Surrogate-model predictions

At the estimated r2SCAN+rVV10 level, a TaRu(101) [P4/mmm]/LaCuOS(001) [P4/nmm] stack (remark: this method failed a lab check: work of separation) shows a work of separation of 2.43 J/m^2.